Estimates, from a fitted model

For each compound: ML-estimated Knoop hardness [GPa]; ML-estimated Debye characteristic temperature [K]; ML-estimated atomic volume [Å^3]; ML-estimated melting temperature T_m [K]
NdFeS3Cu | 2.75 280 19.41 1366
Gd3Bi4Mo4P3O30 | 4.48 320 13.71 1347
Er6Si6SnO23 | 9.5 510 12.50 2041
YIr2P2 | 9.0 290 16.07 1969
MnS1.96Se0.04 | 4.69 350 19.00 1226
Zn2GeS4 | 3.51 320 21.1 1314
Mg3Tl2Te3Pt6S9 | 2.14 200 21.8 1204
NiB3 | 21.8 820 7.64 1648
ScRu3 | 3.27 360 14.97 2077
Ta3Si2 | 15.7 410 15.58 2837
Nb0.99Rh0.01 | 0.99 270 18.08 2649
Hf0.4Ti0.6C | 26.9 690 11.44 3452
Nb2SnN | 3.77 340 15.16 1965
SrPt2Si2 | 6.6 250 17.97 1761
Rb2W2O7 | 3.65 270 15.44 1147
Zn4TeO7 | 6.7 420 11.23 1642
Mn3B | 13.0 570 9.98 1606
Ag0.03Al0.02Pt0.02Pd0.96BiSe0.94S0.02 | 2.75 180 22.3 980
YMg2Te2 | 2.10 240 27.4 1639
RbAl15 | 2.67 400 19.24 946
Sr2LiGaSi2 | 4.10 340 24.0 1266
W0.7Mo0.3Se2 | 4.06 240 20.2 1540
Hf7P10 (Cmce, no. 64) | 8.7 370 17.65 2134
Ca3Bi2F12 | 2.08 330 13.67 1150